{"compound": "ZrGaIn2", "space_group": "No. 225", "method": "ML-DFT-r2SCAN", "unscreened free-carrier plasma energy ħω_p [eV]": 5.92}
{"compound": "Bi4V3Zr3Ca", "space_group": "No. 164", "method": "ML-DFT-r2SCAN", "unscreened free-carrier plasma energy ħω_p [eV]": 2.03}
{"compound": "AgIrSc6Sr2", "space_group": "No. 225", "method": "ML-DFT-r2SCAN", "unscreened free-carrier plasma energy ħω_p [eV]": 1.84}
{"compound": "Pd3Ag4Ni9Al16", "space_group": "No. 65", "method": "ML-DFT-r2SCAN", "unscreened free-carrier plasma energy ħω_p [eV]": 5.80}
{"compound": "Ni2Co2MgTe", "space_group": "No. 166", "method": "ML-DFT-r2SCAN", "unscreened free-carrier plasma energy ħω_p [eV]": 3.16}
{"compound": "SnLaSb2", "space_group": "No. 123", "method": "ML-r²SCAN+rVV10", "unscreened free-carrier plasma energy ħω_p [eV]": 6.95}
{"compound": "HfSbAu2", "space_group": "No. 166", "method": "ML-DFT-r2SCAN", "unscreened free-carrier plasma energy ħω_p [eV]": 5.19}
{"compound": "Pt5Pd5Ca2", "space_group": "No. 47", "method": "ML-DFT-r2SCAN", "unscreened free-carrier plasma energy ħω_p [eV]": 4.76}
{"compound": "ZnNb2Hf", "space_group": "No. 216", "method": "ML-DFT-r2SCAN", "unscreened free-carrier plasma energy ħω_p [eV]": 4.20}
{"compound": "HoGe2Si2", "space_group": "No. 139", "method": "ML-DFT-r2SCAN", "unscreened free-carrier plasma energy ħω_p [eV]": 5.85}
{"compound": "ScCuTiW", "space_group": "No. 99", "method": "ML-DFT-r2SCAN", "unscreened free-carrier plasma energy ħω_p [eV]": 4.18}
{"compound": "Ba10Sb4O3", "space_group": "No. 139", "method": "ML-r²SCAN+rVV10", "unscreened free-carrier plasma energy ħω_p [eV]": 2.29}